Surrogate-model predictions for materials that may not exist:

ML-DFT (r2SCAN) run on Zn2Ru3Ge5 (space group Ibam), Ge and Ru on each other's sites, charge: 0 finished: site-exchange energy for two neighboring atoms = 2.75 eV
ML-r2SCAN+rVV10 run on monoclinic Bi₂PoS₂ (space group P2₁/m, monoclinic) finished: formation energy from the elements = -0.31 eV atom⁻¹
ML-DFT (r2SCAN) run on amorphous Ag₀.₄₈Si₀.₃₇Te₀.₁₅ (remark: a learned potential made the glass) finished: static relative permittivity ε_r = 20.7
ML-DFT (r2SCAN) run on monoclinic Ag₂CoGeS₄ (space group Pc, monoclinic) finished: hole effective mass = 2.55 m0
ML-DFT (r2SCAN) run on amorphous ZrO₂ covered by crystalline Hf₃PdN₄, with 2 O/nm² at the interface (remark: a learned potential made the glass) finished: unrelaxed interfacial separation energy per unit area = 4.59 J/m2
ML-r2SCAN+rVV10 run on amorphous Si₀.₅B₀.₃₄Hf₀.₁₆O₁.₈₃ (remark: a learned potential made the glass) finished: formation energy E_f = -2.94 eV atom⁻¹
ML-HSE06+D3 run on orthorhombic CeDyVCuS₆ (space group Pnma, orthorhombic) finished: formation energy from the elements = -1.57 eV atom⁻¹
ML-r2SCAN+rVV10 and PBEsol+U run on monoclinic CrPSe₃Te (space group C2/m, monoclinic) finished: ε_s = 13.5
ML-r2SCAN+rVV10 run on amorphous As₀.₅₈Si₀.₄₂ (remark: a learned potential made the glass) finished: formation energy E_f = 0.00 eV atom⁻¹
ML-r2SCAN+rVV10 run on monoclinic Al₆N₅ (space group C2/m, monoclinic) finished: estimated energy band gap = 0.00 eV
ML-DFT (r2SCAN) run on amorphous Si₀.₅₉Sc₀.₂₁Mg₀.₂O₁.₆₉ (remark: a learned potential made the glass) finished: energy of formation = -3.07 eV atom⁻¹
ML-r2SCAN with HSE06 band edges run on monoclinic Cu₂MgSiSe₃S (space group Cm, monoclinic), substitutional Al impurity at the Si site (remark: further charges may be stable) finished: donor level (+/0) above E_v = 0.01 eV
ML-DFT (r2SCAN) run on monoclinic C₁₂H₈N₂O₆U (space group Cc, monoclinic), C–N antisite pair, charge: 0 finished: site-exchange energy for two neighboring atoms = 1.20 eV
ML-RPBE run on (131)-oriented orthorhombic NbInB surface (space group Cmcm, orthorhombic) finished: RPBE adsorption energy of CO = -1.37 eV
ML-DFT (r2SCAN) run on tetragonal Sr₂OTe (space group P4/nmm, tetragonal) finished: ε_s = 12.6
ML-r2SCAN+rVV10 with HSE06 band edges run on Fd-3m Gd2Ti2O7(100) on Pnnm In4Te3(010) (remark: 4f levels left out) finished: valence band offset (Gd₂Ti₂O₇ relative to In₄Te₃) = -3.50 eV
ML-DFT (r2SCAN) run on rhombohedral ordered Y₂Mg₀.₅Zn₀.₂₅Cd₀.₂₅ (space group R-3, rhombohedral) finished: estimated energy band gap = 0.00 eV
an ML model of a dielectric-dependent hybrid + spin-orbit coupling run on β-Sc0.25Ga1.75O3/β-Al1.25In0.5Ga0.25O3 on β-In0.25Ga1.75O3(001) (remark: this method failed a lab check) finished: valence band offset (β-Sc₀.₂₅Ga₁.₇₅O₃ relative to β-Al₁.₂₅In₀.₅Ga₀.₂₅O₃) = 0.18 eV
ML-DFT (r2SCAN) run on Pd6RhSn2 (space group P42/mnm) finished: free-carrier plasma frequency = 3.71 eV
ML-r2SCAN and HSE06 run on monoclinic Er₂SnB₄O₁₀ (space group P2₁/c, monoclinic) finished: ε_s = 13.9
ML-DFT (r2SCAN) run on rhombohedral AgSbMo₁₀O₂₇ (space group R-3c, rhombohedral) finished: effective mass of electrons = 3.8 m0
ML-r2SCAN+rVV10 with HSE06 band edges run on CaO(001)/Mo(110) interface finished: electron barrier height = 2.04 eV
ML-r2SCAN and r2SCAN+rVV10 run on orthorhombic Cr₂TiGeSe₆ (space group Fdd2, orthorhombic) finished: ε_s = 25.6
ML-DFT (r2SCAN) run on MnPd2 (space group Cmmm) finished: elastic shear modulus = 62 GPa